Machine-learning estimates, not calculations

estimated r2SCAN+rVV10 run on Fm-3m Ni (110) on top of P6_3/mmc C (0001) finished: work of separation = 0.86 J/m^2
estimated r2SCAN+rVV10 run on P2_13 PdGa (100) on top of Pmc2_1 ScAlN2 (010) [wurtzite (10-10)] (remark: this method failed a lab check: work of separation) finished: work of separation = 2.3 J/m^2